Approximate values from a learned model for materials that may not exist (not calculations)

ML-r2SCAN+rVV10 with HSE06 band edges run on Ga2InAs3 (space group Cc, monoclinic), substitutional Zn impurity at the Ga site (Zn(Ga)), defect formation energy minimized over growth conditions (remark: further charges may be stable) finished: formation energy with the Fermi level at midgap = 0.04 eV
ML-r2SCAN+rVV10 run on InTl2RbI6 (space group Cm, monoclinic) finished: effective hole mass = 1.28 m₀
ML-DFT-r2SCAN run on Zn3Al11Ti6Sc2Zr2 (space group P-3m1, trigonal) finished: plasma frequency = 2.29 eV
ML-DFT-HSE06 run on KLi3PbO4 (space group P-1), (010) surface, from the bulk band edges finished: ionization potential = 5.36 eV
ML-r2SCAN+U run on MnLiAs2O7 (space group C2, monoclinic) finished: effective hole mass = 3.9 m₀
ML-RPBE run on CrLaTeO6 (space group P-31c, trigonal), (10-12) facet finished: E_ads of OH (RPBE) = -0.16 eV
ML-r2SCAN+rVV10 run on KGaGe4Se10 (space group I-4) finished: G-modulus = 6.3 GPa
ML-DFT-r2SCAN run on RhO2 on F-terminated diamond(001) finished: interface energy E_int = -3.64 J m⁻²
ML-DFT-r2SCAN run on Rh2Ta4C (space group Fd-3m, cubic), (100) facet finished: specific surface energy = 2.98 J m⁻²
ML-HSE06 + SOC run on Ge0.65625Si0.34375–Ge0.25Si0.75 heterointerface grown on Si0.21875Ge0.78125(001) (remark: this method failed a lab check) finished: conduction band offset of Si0.75Ge0.25 with respect to Si0.34375Ge0.65625 = -0.41 eV
ML-HSE06 + SOC run on InSb0.375P0.625–In0.6875Al0.3125As0.625P0.375 heterointerface grown on InP(001) (remark: this method failed a lab check) finished: conduction band offset of In0.6875Al0.3125As0.625P0.375 with respect to InP0.625Sb0.375 = 0.15 eV
ML-DFT-r2SCAN run on Y5MgSn3 (space group P63/mcm) finished: predicted band gap = 0.00 eV
ML-r2SCAN+rVV10 run on Pd5Zn4Lu3Li (space group Imm2, orthorhombic) finished: B_0 = 110 GPa
ML-DFT-r2SCAN run on IrNi/amorphous ZrO2 gate stack, with 7 interfacial O atoms per nm² (remark: a learned potential made the glass) finished: work of separation W_sep without relaxation = 2.26 J m⁻²
ML-DFT-r2SCAN run on FeNi3S4 (space group P-43m, cubic) (remark: without LO-TO splitting) finished: highest phonon wavenumber at q = 0 (without LO–TO splitting) = 381 cm⁻¹
ML-HSE06 + SOC run on InAs/In0.125Al0.875Sb on GaSb(001) (remark: this method failed a lab check) finished: valence band offset of InAs with respect to In0.125Al0.875Sb = -0.31 eV